These calculated values have been blurred a little, so none is exact

We ran approximate r2SCAN on Be in interstitial configuration in the +2 charge state in HfSiO4 (zircon-type) and found that its migration energy (along [0 0 1]) is 0.64 eV.
When Sr_Ti–V_Ti pair carrying total charge -6 in TiO2 (rutile) is calculated with approximate HSE06 (remark: The guest and the vacancy have formal charges of one sign, so they may repel, and be kept together only by the definition), the migration enthalpy (in all three dimensions) is 1.57 eV.
When La_Ge bound to a nearest-neighbour Ge vacancy carrying total charge -5 in rutile GeO2 is calculated with approximate r2SCAN, the hopping barrier for long-range diffusion (along [0 0 1]) is 2.8 eV.
When the interstitial S atom with charge +2 in LaAlO3 in R-3c (rhombohedral) is calculated with approximate r2SCAN, the migration enthalpy (along [1 2 -1]) is 1.58 eV.
We ran approximate r2SCAN on Ru on the Ti site paired with a Ti vacancy in TiC (rock-salt) (remark: The search reached its limit of time before it had tried every likely hop, so a lower path is likelier than usual; The C atoms round a vacancy of Ti can bond to each other in many ways, of which a search meets only some) and found that its hopping barrier for long-range diffusion (in all three dimensions) is 4.99 eV.
When S atom at an interstitial site, q = 0 in CdTe in F-43m (zinc-blende) is calculated with approximate r2SCAN (remark: The final single points moved r2SCAN's barrier by +0.14 eV, so it depends on the k-points, or on which electronic state a run finds), the long-range migration barrier (in all three dimensions) is 0.8 eV.
When titanium hopping via vacancies in ZrO2 in P21/c (monoclinic, on Zr's site, paired with a vacancy of Zr, charge -4) is calculated with approximate r2SCAN, the hopping barrier for long-range diffusion (along [0 0 1]) is 2.3 eV.
When Te(Ge) diffusing via V(Ge), q = -2 in germanium is calculated with approximate r2SCAN, the migration barrier (in all three dimensions) is 1.03 eV.